Nb4SiC2Se in P-6m2 by ML-r2SCAN → visible light transmittance of a 10 nm film 25 %
Ti3Al3Ru4Pt2 in Pmmn by ML-r2SCAN → visible light transmittance of a 10 nm film 15 %
As8Se9 in R-3m by ML-r2SCAN+rVV10 → visible light transmittance of a 10 nm film 7.7 %
Nb3ScCa4C8 in R-3m by ML-r2SCAN → visible light transmittance of a 10 nm film 41 %
ordered Ba2.8Ca4.2Pt2 in I4mm by ML-r2SCAN → visible light transmittance of a 10 nm film 51 %
Mg2Sc6Sb3Te in C2/m by ML-r2SCAN+rVV10 → visible light transmittance of a 10 nm film 34 %
RhPdPt in P3m1 by ML-r2SCAN → visible light transmittance of a 10 nm film 15 %
FeMn2PaC in P4/mmm by ML-r2SCAN → visible light transmittance of a 10 nm film 22 %
Ti5Si3N in P63/mcm by ML-r2SCAN → visible light transmittance of a 10 nm film 23 %
Nb4CuP8Pd7 in Pmm2 by ML-r2SCAN → visible light transmittance of a 10 nm film 23 %
Ni3Co15Al8 in Pmm2 by ML-r2SCAN → visible light transmittance of a 10 nm film 26 %
GaCo3La2Ge4 in P-4m2 by ML-r2SCAN → visible light transmittance of a 10 nm film 28 %
ordered Zr0.75Ti0.25C in Cmmm by ML-r2SCAN → visible light transmittance of a 10 nm film 32 %
SnAg2In15Ca6 in R3m by ML-r2SCAN → visible light transmittance of a 10 nm film 21 %
Zn4Zr5Yb in P4/mmm by ML-r2SCAN → visible light transmittance of a 10 nm film 21 %
Al4CoY2Si2 in P4/mmm by ML-r2SCAN → visible light transmittance of a 10 nm film 24 %
ScZn8In3Si4Pt4 in P-1 by ML-r2SCAN → visible light transmittance of a 10 nm film 17 %
Ga2VSc3 in Cmmm by ML-r2SCAN → visible light transmittance of a 10 nm film 22 %
CuSr2AsN in P4/mmm by ML-r2SCAN → visible light transmittance of a 10 nm film 63 %
NiAg2La in Fm-3m by ML-r2SCAN → visible light transmittance of a 10 nm film 27 %
Sn2Mn4In3 in P-1 by ML-r2SCAN → visible light transmittance of a 10 nm film 19 %
Rh2Pd8Te in C2/m by ML-r2SCAN → visible light transmittance of a 10 nm film 20 %
Au3Mg in Imm2 by ML-r2SCAN → visible light transmittance of a 10 nm film 38 %
Lu2La4N2Se in C2/m by ML-r2SCAN+rVV10 → visible light transmittance of a 10 nm film 47 %